Machine-learning estimates, not calculations

Calculations on a defect pair of the O self-interstitial and Be replacing Sc (Oᵢ–Be_Sc) in cubic scandium(III) oxide (No. 206) with estimated HSE yield an E_b (> 0 is attractive) for (Be_Sc–Oᵢ) (q = -1) formed from Be_Sc (q = -1) + Oᵢ (q = 0) of 0.62 eV.
Calculations on a defect pair of Zn replacing Y and Zn replacing Y (Zn_Y–Zn_Y) in bixbyite yttrium(III) oxide with estimated HSE yield an E_b (> 0 is attractive) for E_F at the CBM of -0.92 eV.
With ML-estimated r²SCAN, we obtain for migration of the Te_Ge–V_Ge pair in germanium (No. 227) (diamond-cubic, singly negative) a migration barrier of 1.16 eV.
Calculations on Ba on Zr's site next to interstitial Ni in monoclinic ZrO2 (P21/c) with estimated HSE yield an E_b (> 0 is attractive) for (Ba_Zr–Niᵢ) (q = +1) formed from Ba_Zr (q = -1) + Niᵢ (q = +2) of 1.15 eV.
Calculations on migration of the Br_O–V_O pair in titania (No. 141) (anatase, singly positive) with ML-predicted r²SCAN yield a migration barrier of 2.67 eV.
Calculations on a defect pair of F replacing O and Cd replacing Si (F_O–Cd_Si) in alpha-quartz silicon dioxide (No. 154) with ML-predicted HSE (remark: shallow levels aren't counted) yield a (0/-) charge transition level above the VBM of 1.68 eV.
Calculations on Au on Ge's site next to interstitial Li in zinc-blende SiGe (F-43m) (an ordered alloy) with estimated HSE yield an E_b (> 0 is attractive) for (Au_Ge–Liᵢ) (q = +1) formed from Au_Ge (q = 0) + Liᵢ (q = +1) of 0.34 eV.
With ML-HSE, we obtain for a defect pair of Sc replacing Al and Ga replacing N (Sc_Al–Ga_N) in wurtzite aluminum nitride (remark: shallow levels aren't counted) a (-/2-) charge transition level below the CBM of 1.09 eV.
With ML-HSE, we obtain for Al on B's site next to interstitial Ni in h-BN (P63/mmc) (remark: shallow levels aren't counted) a (-/2-) charge transition level above the VBM of 5.29 eV.
With surrogate HSE, we obtain for a defect pair of the Si self-interstitial and Nb replacing C (Siᵢ–Nb_C) in 4H-silicon carbide (No. 186) an E_b (> 0 is attractive) for E_F at the CBM of 1.84 eV.
Calculations on a defect pair of Ge replacing Hf and F replacing O (Ge_Hf–F_O) in HZO (No. 7) (an ordered alloy) with ML-predicted HSE yield an E_b (> 0 is attractive) for (F_O–Ge_Hf) (q = +1) formed from F_O (q = +1) + Ge_Hf (q = 0) of 0.3 eV.
With ML-HSE, we obtain for Pd migration by the interstitial mechanism in GaP (F-43m) (zinc-blende, charge 0) a migration barrier of 0.39 eV.
With estimated HSE, we obtain for a defect pair of C at an interstitial site and a substitutional Ag impurity (Cᵢ–Ag_Si) in diamond cubic silicon (No. 227) an E_b (> 0 is attractive) for (Ag_Si–Cᵢ) (q = +1) formed from Ag_Si (q = 0) + Cᵢ (q = +1) of 1.38 eV.
Calculations on Sb migration by the interstitial mechanism in WSe2 (P63/mmc) (bulk 2H, charge +1) with ML-HSE yield a migration barrier of 1.18 eV.
Calculations on a defect pair of N replacing O and Mo replacing La (N_O–Mo_La) in hexagonal lanthanum(III) oxide with estimated HSE yield an E_b (> 0 is attractive) for neutral defects of 2.48 eV.
Calculations on a defect pair of the Hf vacancy and As replacing O (V_Hf–As_O) in m-hafnium dioxide with estimated HSE yield an E_b (> 0 is attractive) for (As_O–V_Hf) (q = +3) formed from As_O (q = +3) + V_Hf (q = 0) of 8.46 eV.